Machine-learning estimates, not calculations

- P6/mmm SrPd5(0001) on R-3 La4Ti3O12(01-12): surrogate r²SCAN+rVV10 (remark: this method failed a lab check: work of separation) work per unit area to separate the interface into two free surfaces 1.41 J m⁻²
- cubic HfRu(110)/tetragonal AlGaAs2(001) [zincblende (100)] interface: surrogate r²SCAN+rVV10 (remark: this method failed a lab check: work of separation) work per unit area to separate the interface into two free surfaces 2.22 J m⁻²
- P4/nmm BaHfN2(001) on I-42d MgSiAs2(101): surrogate r²SCAN+rVV10 work per unit area to separate the interface into two free surfaces 1.17 J m⁻²
- MgCu2-type ScNi2(100)/cubic NiAl(110) interface: surrogate r²SCAN+rVV10 work per unit area to separate the interface into two free surfaces 3.57 J m⁻²
- hexagonal YCuO2(11-22)/cubic MgRh2O4(100) interface: surrogate r²SCAN+rVV10 work per unit area to separate the interface into two free surfaces 2.19 J m⁻²
- hexagonal Ti(10-10)/tetragonal TaO2(110) interface: surrogate r²SCAN+rVV10 work per unit area to separate the interface into two free surfaces 4.28 J m⁻²
- cubic ScAs(100)/body-centered cubic Ag3PO4(100) interface: surrogate r²SCAN+rVV10 (remark: this method failed a lab check: work of separation) work per unit area to separate the interface into two free surfaces 1.61 J m⁻²
- B2 TmTl(110)/tetragonal CuBSe2(103) interface: surrogate r²SCAN+rVV10 (remark: this method failed a lab check: work of separation) work per unit area to separate the interface into two free surfaces 1.66 J m⁻²
- rhombohedral PdCoO2(0001)/rhombohedral Ga3PO7(11-20) interface: surrogate r²SCAN+rVV10 (remark: this method failed a lab check: work of separation) work per unit area to separate the interface into two free surfaces 2.73 J m⁻²
- monoclinic Ta6S(100)/ζ-Fe2N-type W2C(010) interface: surrogate r²SCAN+rVV10 work per unit area to separate the interface into two free surfaces 5.34 J m⁻²
- Pnma CoB(110) on P4/nmm Bi2OS2(001): surrogate r²SCAN+rVV10 (remark: this method failed a lab check: work of separation) work per unit area to separate the interface into two free surfaces 1.2 J m⁻²
- Au(111)/LaInO3(010) interface: surrogate r²SCAN+rVV10 (remark: this method failed a lab check: a work of adhesion's change between two substrates) reversible work per unit area to separate the interface into two free surfaces 1.47 J m⁻²
- R-3m As(0001) on P21/c MoO2(10-1): surrogate r²SCAN+rVV10 work per unit area to separate the interface into two free surfaces 0.48 J m⁻²
- orthorhombic Pd3B(001)/body-centered cubic K(110) interface: surrogate r²SCAN+rVV10 work per unit area to separate the interface into two free surfaces 1.47 J m⁻²
- Im-3m W(111) on P63/mcm Hf5Si3(0001): surrogate r²SCAN+rVV10 work per unit area to separate the interface into two free surfaces 5.72 J m⁻²
- γ-Ni(100)/chalcopyrite-type ZnSnSb2(110) interface: surrogate r²SCAN+rVV10 (remark: this method failed a lab check: work of separation) work per unit area to separate the interface into two free surfaces 2.53 J m⁻²